# Values estimated by a neural network (not calculations)

Crystal	Space group	Theory	Refractive index at long wavelengths
SnPbBr6	P-1, #2	ML-r²SCAN+U shifted to the HSE06 gap	2.13
ordered Cs0.75Rb0.25F	Cmmm, #65	ML-r²SCAN shifted to the HSE06 gap	1.488
Cs2SrUSe4	P2/m, #10	ML-r²SCAN+rVV10 shifted to the HSE06 gap	2.13
Zr4H14MnS8La6	P-1, #2	ML-r²SCAN+rVV10 shifted to the HSE06 gap	2.98
Na3AcSeS4	R3m, #160	ML-r²SCAN shifted to the HSE06 gap + spin-orbit coupling	2.18
KHgTa2O6F	Immm	ML-r²SCAN shifted to the HSE06 gap	1.97
Ag3TeS3Cl	R3m, #160	ML-r²SCAN+rVV10 shifted to the HSE06 gap	2.50
CoMn5O12	C2	ML-r²SCAN+U shifted to the HSE06 gap	2.55
NaAgMnF6	C2	ML-r²SCAN+U+rVV10 shifted to the HSE06 gap	1.74
CdBeGe2P4	I-4, #82	ML-r²SCAN shifted to the HSE06 gap	3.14
C10H20S4O3	P-1, #2	ML-r²SCAN+rVV10 shifted to the HSE06 gap	1.69
ordered BaSe0.5S0.5	R-3m, #166	ML-r²SCAN+rVV10 shifted to the HSE06 gap	2.14
CsRb2Sc3Te6	C2/m, #12	ML-r²SCAN+rVV10 shifted to the HSE06 gap	2.61
CuInHfSeS2	C222_1, #20	ML-r²SCAN shifted to the HSE06 gap	3.12
Fr2UF8	Imm2, #44	ML-r²SCAN shifted to the HSE06 gap + spin-orbit coupling	1.62
Ag3Mo2O6F3	P6_3/mmc, #194	ML-r²SCAN shifted to the HSE06 gap	2.08
K2NaGaSb2	Ibam, #72	ML-r²SCAN+rVV10 shifted to the HSE06 gap	2.86
RbSrNbSe4	P2_1/m, #11	ML-r²SCAN+rVV10 shifted to the HSE06 gap	2.35
Y2S2Se	Ibam, #72	ML-r²SCAN+rVV10 shifted to the HSE06 gap	2.53
BaCa2F6	I4/mmm	ML-r²SCAN shifted to the HSE06 gap	1.475
CoBiS2O	P4mm, #99	ML-r²SCAN shifted to the HSE06 gap	3.50
Be6Si4CO12	I-43m, #217	ML-r²SCAN shifted to the HSE06 gap	1.68
Cs2H2As2O7	C2/c	ML-r²SCAN shifted to the HSE06 gap	1.61
CdPdF4	Cmce, #64	ML-r²SCAN shifted to the HSE06 gap	1.67